Surrogate-model predictions

ML-hybrid DFT (HSE06) run on MgO (Fm-3m), interstitial Cu next to interstitial Ni finished: binding energy (positive if they attract) (Cu_i(+1) + Ni_i(0) → Cu_i–Ni_i(+1)) = 0.5 eV